# ML estimates for possibly hypothetical materials

According to ML-r²SCAN, against HSE06's band edges, the H interstitial in AlN [#186] has a defect's deepest level, from the nearer band edge of 2.5 eV.